# Predictions of a model fitted to DFT for possibly hypothetical materials

1. Sc2CuTe4 (#227): ML-r2SCAN estimated band gap 0.00 eV
2. YBi3Te5Pt3Au (#198): ML-r2SCAN estimated band gap 0.00 eV
3. NaHo4BiTe5S4 (#35): ML-r²SCAN+rVV10 (remark: 4f levels left out) estimated band gap 0.00 eV
4. RbMnTiCl6 (#15): ML-r²SCAN+U+rVV10 estimated band gap 1.65 eV
5. Mg2GaSbTe2 (#156): ML-r²SCAN+rVV10 estimated band gap 0.86 eV
6. K2Pd(CN)4 (#14): ML-r2SCAN estimated band gap 3.58 eV
7. La4Co7Ge6 (#229): ML-r2SCAN estimated band gap 0.00 eV
8. LuNi3Si7 (#167): ML-r2SCAN estimated band gap 0.00 eV
9. Rb2NaLiSe2 (#72): ML-r²SCAN+rVV10 estimated band gap 2.81 eV
10. Ti4SbN4 (#139): ML-r2SCAN estimated band gap 0.00 eV
11. Ca3CuO4 (#59): ML-r²SCAN+rVV10 estimated band gap 1.17 eV
12. Nd4Pa3Tl3Cu3Se15 (#1): ML-r2SCAN (remark: 4f levels left out) estimated band gap 0.46 eV
13. Rb2Zr21O6N18 (#189): ML-r2SCAN estimated band gap 0.00 eV
14. Si6ZnAs2 (#189): ML-r2SCAN estimated band gap 0.00 eV
15. YCu4As2 (P42/mnm): ML-PBEsol estimated band gap 0.00 eV
16. Mg6HfW3 (#123): ML-r2SCAN estimated band gap 0.00 eV